Estimated by a model fitted to DFT

## rhombohedral LaAlO3, interstitial K atom paired with the O monovacancy at nearest-neighbour distance
estimated HSE06 results
binding energy associated with v_O(+2) + K_i(+1) → v_O–K_i(+3): 0 eV